Compound  Space group  System  Method  Remark  Result
triclinic Na2Fe3O6  P-1  at a temperature of 300 K  ML-r2SCAN+U  -  lattice thermal conductivity without isotope scattering 5 W/mK
monoclinic Zn16Hf7WO32  C2/m  -  ML-r2SCAN  -  electron effective mass 0.5 m₀
Pb(110) on top of Sr2NI(10-14), fit 2  -  -  ML-r2SCAN+rVV10 with HSE06 band edges  this method failed a lab check  Schottky barrier height for electrons 1.4 eV
C2/m CuAl(11-2) on P42/mnm ZnF2(100), fit 3  -  -  ML-r2SCAN+rVV10 with HSE06 band edges  this method failed a lab check  Schottky barrier height for electrons 0.9 eV
Mg3FePb2O8  Pmc21  -  ML-HSE06  -  high-frequency dielectric constant ε∞ 4.9
C8H10N14O4  P-1  -  ML-r2SCAN+rVV10  -  hole effective mass 8 m₀
orthorhombic tricobalt carbide (Co3C)  Cmcm  (130) surface plane  ML-r2SCAN  -  work function φ 4.8 eV
amorphous Hf0.95Si0.03Zr0.02O2  -  -  ML-r2SCAN+rVV10  a learned potential made the glass  density 9.2 g/cm3
orthorhombic Sc5Ni2  Ibam  -  ML-r2SCAN  -  formation energy from the elements -0.2 eV atom⁻¹
BaNd2In4WO13  P42/mnm  -  ML-HSE06  4f levels left out  predicted band gap 3.8 eV
amorphous silicon yttrium oxynitride (Y/(Si+Y) = 0.18, N/(N+O) = 0.63)  -  -  ML-r2SCAN+rVV10  a learned potential made the glass  density 3.4 g/cm3
hexagonal Te3PdIr2In3 (11-21) surface  P-62m  -  ML-r2SCAN  -  specific surface energy 0.7 J/m^2
orthorhombic Mn3P  Pnma  -  ML-r2SCAN  -  formation energy from the elements -0.4 eV atom⁻¹
triclinic CaPb3Hf2Ra2O12  P1  -  ML-HSE06, on the structure from HSEsol  -  ε∞ (HSE06) 5.0
amorphous Ga0.2Si0.14Se0.46S0.2  -  -  ML-r2SCAN+rVV10  a learned potential made the glass  energy of formation -0.5 eV atom⁻¹
hexagonal C(0001) on top of BiOCl(001)  -  -  ML-r2SCAN+rVV10 with HSE06 band edges  this method failed a lab check  Schottky barrier height for electrons -0.1 eV